These calculated values have been blurred a little, so none is exact.

Note that the approximate HSE06 hybrid DFT charge-state transition level (1+/0) referenced to the VBM for Sn on Si's site next to interstitial F in α-quartz SiO2 (P3221) (remark: Sn_Si–F_i(+1) can rearrange into a lower defect; Sn_Si–F_i can rearrange into a lower defect; the host may rearrange around Sn_Si–F_i(+1)) is about 1.12 eV.
With approximate r2SCAN with HSE06 band edges, the p-type Schottky barrier for the HfRh/3C-SiC(001) metal-semiconductor junction (remark: this method failed its lab check) is about 1.80 eV.
In the case of the In(Ge)-In(Ge) associate in alpha-Ge, the binding energy of the complex for neutral defects (positive means attraction) from approximate HSE06 hybrid DFT is about -0.01 eV.
In this work, the binding energy of the complex for neutral defects (positive means attraction) for the Li(Zn)-In(Zn) associate in zinc-blende ZnSe (F-43m) at the approximate HSE06 hybrid DFT level is about 2.6 eV.
